Surrogate-model predictions

Cu2O [Pn-3m], nearest-neighbor pair of interstitial H and a Li atom occupying a Cu site | surrogate HSE06 | stabilization energy of the pair in Li_Cu(0) + H_i(-1) → Li_Cu–H_i(-1) 0.21 eV
β-Ga2O3, interstitial Ni directly beside Ta occupying one Ga site | estimated HSE06 | binding energy (positive if they attract) (Ta_Ga(+2) + Ni_i(+1) → Ta_Ga–Ni_i(+3)) -0.96 eV